Properties predicted by machine learning for materials that may not exist.

Task: estimate the ML model of a dielectric-dependent hybrid with spin–orbit coupling result for the AgNbO3/PbHfxGe1−xO3 (x = 0.5) heterojunction grown on KTa0.25Nb0.75O3(001) (remark: this method failed a lab check).
Answer: electron barrier from AgNbO3 into PbHf0.5Ge0.5O3 0.92 eV

Q: What does ML-G0W0 with spin-orbit coupling give for K2SnAs2O6 in P-3m1?
A: The predicted electronic band gap is 5.23 eV.

Task: estimate the ML-r2SCAN+U+rVV10 result for W7TeBr16Cl8 in P-1.
Answer: modulus of rigidity (G) 7.4 GPa

Q: What does ML-r2SCAN+U give for the (221) surface of Co7PbWF19 in Pm-3m?
A: The γ_surf is 0.61 J/m^2.

Q: What does ML-r2SCAN meta-GGA give for Mo-doped Al at 400 K?
A: The free energy change per solute atom on segregation from the bulk to grain boundaries is -0.36 eV.

Q: What does ML-r2SCAN+rVV10 give for CrB-type NiB (010) on top of trigonal Si3N4 (10-10) (remark: this method failed a lab check)?
A: The interfacial work of separation is 1.97 J/m^2.

Task: estimate the ML-r2SCAN+rVV10 with HSE06 band edges result for trigonal SiO2 (01-11) on an orthorhombic MoO3 (100) substrate.
Answer: hole barrier from SiO2 into MoO3 0.47 eV

Q: What does ML-r2SCAN+rVV10 give for the (100) surface of Rb2Ca2AsP in P4mm?
A: The γ_surf is 0.60 J/m^2.

Task: estimate the ML-RPBE result for the (401) facet of La6Ir2In intermetallic in C2/m.
Answer: ΔE_Cl (RPBE) -2.71 eV

Task: estimate the ML-r2SCAN+U result for Ba7Fe8CrAs16O44 in Pm.
Answer: predicted electronic band gap 1.44 eV

Q: What does an ML model of a dielectric-dependent hybrid with spin–orbit coupling give for the β-(AlxGa1−x)2O3 (x = 0.75)/β-(ScxGa1−x)2O3 (x = 0.25) heterojunction grown on β-Ga2O3(010) (remark: this method failed a lab check)?
A: The hole barrier from β-Al1.5Ga0.5O3 into β-Sc0.5Ga1.5O3 is -0.17 eV.

Q: What does ML-r2SCAN+U give for BaMo2O2(NO4)2 in P1?
A: The enthalpy of formation is -1.60 eV/atom.

Q: What does ML-r2SCAN meta-GGA give for Ti8Bi2Sb in P1?
A: The free-carrier plasma frequency is 1.11 eV.

Task: estimate the ML-r2SCAN meta-GGA result for La3Pt2AuN3 in P-62m.
Answer: free-carrier plasma frequency 3.11 eV

Q: What does ML-HSE06 hybrid DFT give for LaAlSe2 in Amm2?
A: The predicted electronic band gap is 0.26 eV.

Task: estimate the ML-r2SCAN meta-GGA result for In8Si2Sn in C2/m.
Answer: free-carrier plasma frequency 6.18 eV